Estimates, from a fitted model

For each compound: ML-estimated Debye characteristic temperature [K]; ML-estimated indentation hardness [GPa]
Pr2In3Cu9P7 300 4.35
Rh<sub>4</sub>GeSi<sub>4</sub> 430 9.5
BiPt<sub>0.98</sub>Ir<sub>0.02</sub> 160 2.49
Mn0.28Co0.72NiGe 350 5.1
MgCd<sub>2</sub>Br<sub>6</sub> 160 0.55
PAu<sub>2</sub> 170 2.03
lanthanum monoxide (LaO) [Fm-3m, No. 225] 350 5.0
Ir<sub>0.58</sub>Rh<sub>0.36</sub>SeO 290 7.1
MgAs<sub>2</sub>Ge 300 5.5
EuMg<sub>2</sub>Si<sub>2</sub> 370 4.52
Hf<sub>2</sub>Pt<sub>2.55</sub>Ni<sub>0.45</sub> 260 7.2
BaFe2Sb2 240 2.64
Co0.98Rh0.02 450 1.52
zirconium(IV) bromide (ZrBr<sub>4</sub>) 130 0.73
Yb<sub>8</sub>Se<sub>3</sub> 180 1.20
HfV2B4 770 22.0
Nb<sub>0.3</sub>Zr<sub>0.7</sub> 180 2.20
Pt<sub>3</sub>(B<sub>25</sub>Tb<sub>4</sub>)<sub>2</sub> 700 24.7
SrFe1.43Co0.57P2 400 5.9
YbMn<sub>2</sub>P<sub>2</sub> 330 5.3
Nb<sub>3</sub>Li<sub>0.88</sub>O<sub>1.1</sub>N<sub>2.9</sub> 460 14.4
LaAsIr 230 4.91
GdMn<sub>2</sub>Si<sub>1.94</sub>Te<sub>0.06</sub> 420 6.7
BiAg<sub>2</sub> 160 1.14